Mg7Ga4RhAu20 in I4/mmm, (101) surface; ML-r²SCAN; E_surf: 0.93 J/m2
Ni6Cu5As in Immm, (001) surface; ML-RPBE; E_ads(H) from RPBE: -0.45 eV
MgPd(110) (Pm-3m) deposited on SrMg2As2(0001) (P-3m1), lattice match 4; ML-r2SCAN+rVV10 (remark: this method failed a lab check); ideal work of separation (W_sep): 1.25 J/m2
La4N2Se3 in C2/c, Mn_La, under the most favorable growth conditions for the defect; ML-r2SCAN+rVV10 with HSE06 band edges (remark: further charges may be stable); defect formation energy at mid-gap: 1.79 eV
LaAlxLu1−xO3 (x = 0.25)/KTaxNb1−xO3 (x = 0.75) heterojunction, pseudomorphic on KTa0.5Sb0.5O3(001); an ML model of a dielectric-dependent hybrid+SOC (remark: this method failed a lab check); conduction band discontinuity ΔE_c (positive if higher in the second layer): -3.38 eV
chekhovichite (Bi2Te2O5(TeO3)2), Sn_Bi, under the most favorable growth conditions for the defect; ML-r2SCAN with HSE06 band edges (remark: further charges may be stable); defect formation energy at mid-gap: 1.50 eV
Ba8RhPt2 in C222; ML-r2SCAN+rVV10; predicted band gap: 0.00 eV
Cr8Ga2Au in C2/m, (112) surface; ML-r²SCAN; work function: 4.50 eV
HoVS3 in Pnma; ML-r2SCAN+U (remark: without LO-TO splitting); highest Γ-point phonon frequency: 376 cm⁻¹
Be3Al2P4 in I-42m; ML-r2SCAN+rVV10; enthalpy of formation: -0.47 eV/atom
Y2Al3ZnPS7 in P2; ML-r²SCAN (remark: without LO-TO splitting); highest Γ-point phonon frequency: 504 cm⁻¹
CrNbO4 in I4_1md, 300 K; ML-r2SCAN+U; κ_lat without phonon-isotope scattering: 9.8 W/(m K)
Sc3Rh5 in C2/c, (110) surface; ML-r²SCAN; work function: 3.80 eV
amorphous As45Ge12Ti43; ML-r2SCAN with HSE06's shift (remark: a learned potential made the glass; this method failed a lab check); predicted E_Tauc: 2.22 eV
MgAg(110) (Pm-3m) deposited on CuInTe2(110) (I-42d), lattice match 2; ML-r2SCAN+rVV10 (remark: this method failed a lab check); ideal work of separation (W_sep): 1.07 J/m2
AgC6O3NH2Br2 in P-1, Ag_i diffusion, ion charge: 1, path: the easiest; ML-r2SCAN+rVV10 on a learned potential's paths; migration energy: 0.38 eV
amorphous GeAsTe2; ML-r2SCAN+rVV10 (remark: a learned potential made the glass); density: 5.27 g/cm3
Dy(0001) (P6_3/mmc) deposited on KHoS2(10-14) (R-3m); ML-r2SCAN+rVV10 (remark: this method failed a lab check); ideal work of separation (W_sep): 1.09 J/m2
V3Ge/SiGe(001) stack; ML-r²SCAN; areal energy density of the interface: 1.00 J/m2
Cd2Ge3O8 in R-3c; ML-r²SCAN; ε_s: 11.7
largely disordered La on amorphous ZrO2; ML-r²SCAN (remark: a learned potential made the glass); work of separation W_sep without relaxation: 4.24 J/m2
amorphous lanthanum niobium aluminum oxide (La0.59Nb0.23Al0.18O1.73); ML-r2SCAN+rVV10 (remark: a learned potential made the glass); formation energy per atom (E_form): -3.49 eV/atom
CaNi2Al2 in P4/nmm, (001) surface; ML-RPBE; RPBE adsorption energy of OH: -1.61 eV
ScPd3(100) (Pm-3m) on a Ca4Sb2O(001) (I4/mmm) substrate; ML-r2SCAN+rVV10 with HSE06 band edges (remark: this method failed a lab check); n-type Schottky barrier height: 0.47 eV